{"compound": "non-crystalline Mg25Te40Se35", "method": "ML-r2SCAN meta-GGA", "remark": "a learned potential made the glass", "static dielectric constant ε_0": 19.7}
{"compound": "SnBaLi2Se4", "space_group": "I-42m", "method": "ML-r²SCAN+rVV10", "electron effective mass [m0]": 0.47}
{"compound": "ZrTe2 homobilayer", "method": "ML-r²SCAN+rVV10", "remark": "this method failed a lab check", "interfacial work of separation [J/m2]": 0.323}
{"compound": "non-crystalline Al12Si15C47H26 (density 2.327 g/cm³)", "method": "ML-r²SCAN+rVV10", "remark": "a learned potential made the glass", "elastic modulus [GPa]": 185}
{"compound": "rhombohedral KDyS2(0001) on top of cubic Ge(111)", "method": "ML-r²SCAN+rVV10 with HSE06 band edges", "remark": "4f levels left out", "hole barrier from KDyS2 into Ge [eV]": -0.44}
{"compound": "non-crystalline Bi37Zr8Sb22Te33", "method": "ML-r²SCAN+rVV10", "remark": "a learned potential made the glass", "density ρ [g/cm^3]": 6.78}
{"compound": "HfCoLa2Po6", "space_group": "P21/c", "method": "ML-r²SCAN+U, with HSE06's ε∞", "ε(0)": 27.5}
{"compound": "BiIr4Ni", "space_group": "I4/mmm", "method": "ML-r2SCAN meta-GGA", "predicted energy gap [eV]": 0.00}
{"compound": "non-crystalline Ge19Te74Se7", "method": "ML-r²SCAN+D3", "remark": "a learned potential made the glass", "predicted band gap (tail states excluded) [eV]": 0.98}
{"compound": "In4CaTe7", "space_group": "Pmn21", "method": "ML-r²SCAN+rVV10", "hole mass [m0]": 1.06}
{"compound": "Si(110) covered by Y5Sn3", "method": "ML-r²SCAN with HSE06 band edges", "remark": "this method failed a lab check", "barrier height Φ_Bn [eV]": 0.33}
{"compound": "LaKTe4", "space_group": "P4/nbm", "method": "ML-HSE06 hybrid DFT", "predicted energy gap [eV]": 0.89}
{"compound": "MgSc3Sb4", "space_group": "Pmma", "method": "ML-r2SCAN meta-GGA", "predicted energy gap [eV]": 0.00}
{"compound": "non-crystalline Ga12Ge18As17Sb24S29", "method": "an ML model of a learned potential", "density ρ [g/cm^3]": 4.65}
{"compound": "ZrSiTe–ML MoSe2 interface", "method": "ML-r²SCAN+rVV10 with HSE06 band edges", "remark": "this method failed a lab check", "barrier height Φ_Bn [eV]": 1.16}
{"compound": "Ba10SnAs4WO8", "space_group": "Ima2", "system": "O-site vacancy (VO)", "method": "ML-DD-RSH-CAM", "remark": "further charges may be stable", "charge-state transition level (+/0) referenced to the VBM [eV]": 1.07}
{"compound": "V in Al at 450 K", "method": "ML-r2SCAN meta-GGA", "ΔG_seg (bulk → GB) [eV]": -0.23}
{"compound": "SiS2", "space_group": "P21/c", "system": "N dopant on a Si site (NSi)", "method": "ML-HSE06 hybrid DFT", "remark": "further charges may be stable", "charge-state transition level (+/0) referenced to the VBM [eV]": 1.35}
{"compound": "Fe2Al3", "space_group": "I4/mmm", "system": "(105) surface", "method": "ML-r2SCAN meta-GGA", "surface energy σ [J/m2]": 1.77}
{"compound": "Th2Tl3LiTe6", "space_group": "C2/m", "system": "(010) slab", "method": "ML-r²SCAN+rVV10", "IP [eV]": 4.84}
{"compound": "Fe2Co6Y3", "space_group": "P21/m", "method": "ML-r2SCAN meta-GGA", "bulk modulus B_0 [GPa]": 111}
{"compound": "CrAuSe2", "space_group": "R3m", "system": "neutral Se-site vacancy (VSe), Se-rich", "method": "ML-r2SCAN meta-GGA", "E_f [eV]": 2.24}
{"compound": "Mn6MgSr4O13", "space_group": "Cmcm", "method": "ML-r²SCAN+U", "hole mass [m0]": 6.3}
{"compound": "Rh(001)/V-terminated VB2(0001) stack", "method": "ML-r²SCAN+rVV10", "remark": "this method failed a lab check", "ideal work of separation (W_sep) [J/m2]": 6.32}
{"compound": "Sc2RbCsO4", "space_group": "P21", "method": "ML-r²SCAN+rVV10", "bulk modulus B_0 [GPa]": 47.4}
{"compound": "rhombohedral Bi2GeTe4(0001)/cubic LiZn(111) junction", "method": "ML-r²SCAN+rVV10", "remark": "this method failed a lab check", "separation work [J/m2]": 0.79}
{"compound": "Be3Ti", "space_group": "R-3m", "method": "ML-r2SCAN meta-GGA", "free-carrier plasma frequency [eV]": 3.48}
{"compound": "6H-SiC(000-1) covered by LaSi", "method": "ML-r²SCAN with HSE06 band edges", "remark": "this method failed a lab check", "barrier height Φ_Bn [eV]": 1.83}
{"compound": "YScN2", "space_group": "Pna21", "method": "ML-DFT (PBEsol)", "enthalpy of formation [eV atom⁻¹]": -1.73}
{"compound": "non-crystalline Ga36Si15Se49", "method": "ML-r²SCAN+rVV10", "remark": "a learned potential made the glass", "elastic modulus [GPa]": 44.6}
{"compound": "non-crystalline (GeO2)0.83(TiO2)0.17", "method": "ML-r²SCAN+rVV10", "remark": "a learned potential made the glass", "density ρ [g/cm^3]": 3.59}
{"compound": "RbC4N5", "space_group": "P21/c", "method": "ML-r2SCAN meta-GGA", "electron effective mass [m0]": 11.9}